Estimates, from a fitted model

For each compound: ML-estimated melting temperature [K]; ML-estimated highest zone-centre phonon frequency [cm⁻¹]; ML-estimated volume per atom [Å³]; ML-estimated enthalpy of formation from the elements [eV atom⁻¹]; ML-estimated modulus of compression [GPa]
Zr2Se3O10 = 1192 938 15.57 -2.03 33.6
Pd3MnY2 = 1470 215 19.04 -0.74 107
HoTe0.0198S0.9702O0.006 = 2489 296 20.4 -2.26 100
diphosphorus trisulfide = 576 557 23.1 -0.25 13.7
Pb2Na7 = 751 173 30.5 -0.22 16.3
EuNb21Ni18 = 1673 313 14.92 -0.22 192
Re6NaBr13 = 785 298 28.4 -0.61 16.9
Cu4In2Se7 = 1022 227 22.7 -0.39 56
Zr2Ge = 2481 267 19.82 -0.84 125
SrGe2H6N4O5 = 798 2576 10.65 -1.02 40.2
Lu2Se2O = 1933 439 20.5 -2.67 87
tellurium(IV) bromide = 451 226 35.4 -0.39 10.4
Li2MgF4 = 1068 579 10.03 -3.52 68
Cd3TbCs6Br15 = 919 202 37.3 -1.80 15.4
Bi3Al5O12 = 1682 905 12.01 -2.58 121
NBr = 237 989 28.0 0.23 7.5
FeSc2Br9 = 734 295 30.2 -1.55 14.9
TmTc2 = 2142 285 17.89 -0.24 183
SnHg = 426 101 25.2 -0.03 42.6
Fe23La6 = 1404 274 16.38 0.01 89
SiSSn (P4/nmm, No. 129) = 916 399 21.9 -0.34 54
KCl0.4Br0.6 (Fm-3m) = 973 149 33.9 -2.13 16.7
iron triiodide = 619 214 35.6 -0.30 12.8
Ta6Au (R-3) = 2364 211 17.84 -0.07 217
PbBrN = 724 1023 23.6 -0.19 32.0
DyLi3Sb2 = 1444 321 21.1 -0.89 45.5
YBSe3 = 1276 799 22.8 -1.16 49.1
CuInSe1.43S0.57 (I-42d) = 1206 299 23.3 -0.54 59
TiP2O6 = 1128 1223 12.70 -2.68 48.8
SbAu = 720 141 23.3 -0.05 68
NiRbTe3 = 933 219 30.7 -0.47 25.9
Cd2Si = 854 208 21.9 0.02 63